Rough figures, taken from calculations and perturbed at random

[approximate HSE06] ordered Hf0.5Zr0.5O2 (Pc), Sr–Al complex (Sr_Hf–Al_Zr), an ordered alloy (remark: the host may rearrange around Al_Zr–Sr_Hf(0); the host may rearrange around Al_Zr–Sr_Hf(-1)): (0/−) defect level below the bottom of the conduction band = 4.51 eV
[approximate HSE06] zircon-type HfSiO4, P–N complex (P_Si–N_O) (remark: N_O–P_Si(-4) has rearranged away from the named sites; some electrons of N_O–P_Si(-4) may be the host's own): (2−/4−) defect level below the bottom of the conduction band = 0 eV